Machine-learning estimates for materials that may not exist (not first-principles results)

With ML-r2SCAN, we obtain for InAgLa6 in I4/mmm an ε_2 at 633 nm of 22.7.
With ML-r2SCAN, we obtain for TaPtGa2 in Cmcm an ε_2 at 633 nm of 23.3.
With ML-r2SCAN, we obtain for AlMnFeW in F-43m an ε_2 at 633 nm of 35.6.
Calculations on Rh3YGe in I4mm with ML-r2SCAN yield an ε_2 at 633 nm of 25.0.
With ML-r2SCAN, we obtain for Be8Sn2Bi in C2/m an ε_2 at 633 nm of 25.2.
Calculations on Si2P2Ru2PtRh in R3 with ML-r2SCAN yield an ε_2 at 633 nm of 13.6.
Calculations on W4Sn3V8Mn9 in P4/mmm with ML-r2SCAN yield an ε_2 at 633 nm of 24.6.
Calculations on InAuPdZr in R3m with ML-r2SCAN yield an ε_2 at 633 nm of 13.2.
With ML-r2SCAN, we obtain for MgGaRhCa in C2/m an ε_2 at 633 nm of 13.4.
Calculations on Ru3ErSi2 in Imma with ML-r2SCAN yield an ε_2 at 633 nm of 13.9.
Calculations on RhNi2Zr5 in I4/mcm with ML-r2SCAN yield an ε_2 at 633 nm of 21.5.
Calculations on Sr2RhTeAl4 in Amm2 with ML-r2SCAN yield an ε_2 at 633 nm of 9.3.